Predictions of a model fitted to DFT for materials that may not exist (not first-principles results):

We ran ML-r2SCAN and r2SCAN+rVV10 on Cd2HgMgSe4 in I-42m, No. 121 and found that its electronic permittivity is 6.51. When Ba4GeAs4 in P42/nmc is calculated with ML-r2SCAN and r2SCAN+rVV10, the electronic permittivity is 8.8. When FN3Sr in P-6m2, No. 187 is calculated with ML-PBE0, the electronic permittivity is 2.36. We ran ML-r2SCAN+U and HSE06 on Ba2Fe2La2O11U2 in P-1, No. 2 and found that its electronic permittivity is 4.68. When MgMn3Se4 in P-4m2, No. 115 is calculated with ML-r2SCAN+rVV10 and PBEsol+U, the electronic permittivity is 5.76. We ran ML-HSE06 hybrid DFT on GeInSe3 in P-31m, No. 162 and found that its electronic permittivity is 7.80. When Co2F12Sr in P3212, No. 153 is calculated with ML-HSE06 hybrid DFT, the electronic permittivity is 2.68. When Ba3MgTe4 in Cmmm, No. 65 is calculated with ML-r2SCAN meta-GGA, the electronic permittivity by r2SCAN is 6.01. When F9K2Nb3 in C2/m, No. 12 is calculated with ML-r2SCAN meta-GGA, the electronic permittivity by r2SCAN is 2.71. When Na2TiO3 in C2/m is calculated with ML-r2SCAN meta-GGA, the electronic permittivity by r2SCAN is 3.88. When Rb2PtBr6 in Fm-3m is calculated with ML-HSE06 hybrid DFT, the electronic permittivity is 3.75. When H3O7SSbY in Pnma, No. 62 is calculated with ML-r2SCAN+U and HSE06, the electronic permittivity is 3.11. We ran ML-r2SCAN+U and HSE06 on NbFeTeO6 in P42nm and found that its electronic permittivity is 5.52. When KCr(SeO4)2 in C2/m is calculated with ML-HSE06 hybrid DFT, the electronic permittivity is 2.81. We ran ML-PBEsol+U on Ga2NiO6Ru in P21/c, No. 14 and found that its electronic permittivity is 7.26. We ran ML-HSE06, on the structure from r2SCAN+rVV10 on O4SeZr in P21/c, No. 14 and found that its electronic permittivity in HSE06 is 3.69. We ran ML-r2SCAN meta-GGA on Cu2Ge2S5Zr in C2/m, No. 12 and found that its electronic permittivity is 13.2. When N2Pb2Se in P1, No. 1 is calculated with ML-r2SCAN meta-GGA, the electronic permittivity is 9.2. We ran ML-r2SCAN meta-GGA on F4H3K in R-3c, No. 167 and found that its electronic permittivity is 1.86. We ran ML-HSE06 hybrid DFT on langasite-type CNGS and found that its electronic permittivity is 3.22. We ran ML-HSE06 hybrid DFT on PbSe6Si2 in C2/c, No. 15 and found that its electronic permittivity is 7.33. We ran ML-r2SCAN and r2SCAN+rVV10 on C2H3N3OS in Pc and found that its electronic permittivity is 2.97. We ran ML-r2SCAN meta-GGA on Cd2SSe2Sr in Cmc21, No. 36 and found that its electronic permittivity by r2SCAN is 5.37. We ran ML-HSE06 hybrid DFT on Ba8Ti6O19(O2) in P4/nmm and found that its electronic permittivity is 4.71.